Surrogate-model predictions

ML-predicted HSE06 gives S on O's site next to Y on Hf's site in monoclinic HfO2 a charge-conserving binding energy for S_O(+6) + Y_Hf(-1) → S_O–Y_Hf(+5) of 1.65 eV.
ML-estimated HSE06 predicts that a complex of F in place of one O atom and S on the O site in baddeleyite (ZrO2) has a charge-neutral pair binding energy of 0.32 eV.